Nb5Ru4B(001) in #11 was studied in an ML model of the study of adsorption in HSE06 (starting from r2SCAN's structures), where its HSE06 adsorption energy of OH equals -1.56 eV.
Within an ML model of the study of adsorption in HSE06+D4 (starting from r2SCAN's structures), the (110) surface of CuMn2S4 in Imma is found to have a CO adsorption energy (HSE06+D4) of -0.70 eV.
SiAg9RhSe2S6(101) in #63 was studied in an ML model of the study of adsorption in HSE06+D4 (starting from r2SCAN's structures), where its energy of adsorption of hydrogen from D4-corrected HSE06 equals -0.34 eV.
Within an ML model of the study of adsorption in HSE06+D4 (starting from r2SCAN+rVV10's structures), MnCoNiGa(001) in #129 is found to have a CO adsorption energy (HSE06+D4) of -2.00 eV.
La2Ni4AuGe3(112) in #115 was studied in ML-r2SCAN meta-GGA, where its r²SCAN ΔE_ads(H) equals -0.64 eV.
Within an ML model of the study of adsorption in HSE06+D4 (starting from r2SCAN+rVV10's structures), LuLa3S6(11-2) in #12 is found to have an energy of adsorption of hydrogen from D4-corrected HSE06 of 0.75 eV.
Ca7Cd(O2)8(011) in #1 was studied in ML-r2SCAN meta-GGA, where its CO adsorption energy using the regularized-restored SCAN (r²SCAN) functional equals -1.01 eV.
Within an ML model of the study of adsorption in HSE06+D4 (starting from r2SCAN+rVV10's structures), Cu4Sn5Te4Se9(015) in #38 is found to have an energy of adsorption of hydrogen from D4-corrected HSE06 of -0.48 eV.
ScPaC2(01-18) in #166 was studied in ML-RPBE, where its DFT (RPBE) adsorption energy for N* equals -1.23 eV.
Within an ML model of the study of adsorption in HSE06+D4 (starting from r2SCAN+U's structures), the (11-24) surface of Ti3VRh2Sb2 in P3m1 is found to have a CO adsorption energy (HSE06+D4) of -2.36 eV.
Within ML-RPBE, CrCoSbPd12Pt(100) in #2 is found to have a DFT (RPBE) adsorption energy for H* of -0.38 eV.
Within an ML model of the study of adsorption in HSE06+D4 (starting from r2SCAN's structures), Ca3Ni6Ga2(110) in #229 is found to have an energy of adsorption of hydrogen from D4-corrected HSE06 of -1.12 eV.
Within an ML model of the study of adsorption in HSE06+D4 (starting from r2SCAN's structures), GaPtGe(101) in #62 is found to have an OH adsorption energy (HSE06+D4) of -0.34 eV.
Within an ML model of the study of adsorption in HSE06+D4 (starting from r2SCAN's structures), Hf4ScN5(001) in #87 is found to have an energy of adsorption of oxygen from D4-corrected HSE06 of -1.20 eV.
The (102) surface of CoNi6Mg in P4/nmm was studied in ML-RPBE, where its DFT (RPBE) adsorption energy for S* equals -2.02 eV.
The (001) surface of SmMoO4Cl in C2/m was studied in ML-RPBE, where its DFT (RPBE) adsorption energy for S* equals 1.37 eV.